Predictions of a model fitted to DFT for known or invented materials (not first-principles results).

intermetallic Sr4Ca10HfSn2 (P4/mmm, No. 123) was studied in ML-r²SCAN, where its formation energy equals -0.17 eV/atom.
Within ML-r²SCAN+rVV10, monolayer Sb2Te3 in contact with Pd (100) is found to have a unrelaxed work of separation of 2.36 J/m².
Within ML-r²SCAN, the calcium rhodium arsenide CaRhAs2 (Pnma, No. 62) is found to have a bulk modulus of 90 GPa.
glassy Hf-B-Sc-O (cation ratio Hf:B:Sc = 77:12:11) was studied in ML-r²SCAN (remark: a learned potential made the glass), where its static dielectric constant equals 17.6.
Within ML-r²SCAN, Ga3Pd on amorphous HfO2 with 4.5 O/nm² between them (remark: a learned potential made the glass; this method failed a lab check) is found to have an effective work function of 4.44 eV.
Within ML-r²SCAN+rVV10, glassy Ge-Lu (26 at.% Lu, balance Ge) (remark: a learned potential made the glass) is found to have a density of 7.83 g/cm³.
Within ML-r²SCAN+rVV10, amorphous Sc56B44 oxynitride with 72% N (remark: a learned potential made the glass) is found to have a formation energy of -1.98 eV/atom.
Ir_B in Ca3B2O6 (R-3c, No. 167) was studied in ML-r²SCAN with HSE06 band edges (remark: further charges may be stable), where its transition level above valence band (0/-1) equals 3.82 eV.
A neutral Pd vacancy in Sc2Pd5Bi3 (C2/m) (Pd-rich) was studied in ML-r²SCAN+rVV10, where its formation energy equals 0.72 eV.
CuAl4N7 (Pmn21) was studied in ML-r²SCAN, where its hole mass equals 2.72 m_e.
Within ML-r²SCAN, the interchange of one Mg atom and one Pb atom in intermetallic VPrMgPb (F-43m, No. 216) (charge: 0) is found to have an energy to exchange two nearby atoms of 0.29 eV.
Within ML-r²SCAN+rVV10 with HSE06 band edges, interstitial H in KBa2PaSe5 (Immm) (in the growth that favours it most) (remark: further charges may be stable) is found to have a formation energy with Fermi level in mid gap of 1.20 eV.
amorphous Hf77Zr12Si11 oxide was studied in ML-r²SCAN+rVV10 (remark: a learned potential made the glass), where its formation energy equals -3.64 eV/atom.
RbVO5P (P2_12_12_1, No. 19) was studied in ML-r²SCAN+U and HSE06, where its static dielectric constant equals 5.44.
glassy Mg-Si-O (cation ratio Mg:Si = 53:47) was studied in ML-r²SCAN with HSE06's shift (remark: a learned potential made the glass; this method failed a lab check), where its estimated Tauc gap equals 5.76 eV.
the sodium manganese sulfide Na2MnS3 (C2/m, No. 12) was studied in ML-r²SCAN, where its hole mass equals 1.67 m_e.
Na2ZnV2O7 (P-421m) was studied in ML-r²SCAN, where its estimated band gap equals 3.56 eV.
Within an ML model of a calculation of effective masses (r²SCAN on HSE06's structure, without spin-orbit coupling), K5NaBr6 (C2/m) is found to have a mean hole mass of 3.7 mₑ.
the a-Hf0.8Pt0.2O1.22N0.52/Ge insulator-semiconductor interface was studied in ML-r²SCAN with hybrid band edges (remark: a learned potential made the glass; this method failed a lab check), where its electron barrier equals 1.65 eV.
P41212 TeO2(100) on Fm-3m SrO(100) was studied in ML-r²SCAN+rVV10 (remark: this method failed a lab check), where its work of separation equals 0.83 J/m².
Within ML-r²SCAN, Mo3Hf on amorphous HfSiO4 (remark: a learned potential made the glass) is found to have a unrelaxed work of separation of 2.15 J/m².
Within an ML model of the study of adsorption in HSE06 (starting from r²SCAN's structures), the intermetallic HfTiZn6 (10-11) surface (P-6m2, No. 187) is found to have an adsorption energy of H by HSE06 of -0.53 eV.
Within ML-r²SCAN+rVV10 with HSE06 band edges, Li (110) on BiOCl (001) is found to have an electron barrier of -0.20 eV.
Within ML-r²SCAN, the (21-30) surface of Mo2Zn3Ga (P63/mmc) is found to have a work function of 4.42 eV.